Estimates from a network trained on simulations for real and hypothetical materials

ML-DD-RSH-CAM run on Ge1 Mg1 O3 [Cmcm], Ce-for-Mg substitution (Ce_Mg) (remark: further charges may be stable) finished: (+1/0) CTL above the VBM = 6.06 eV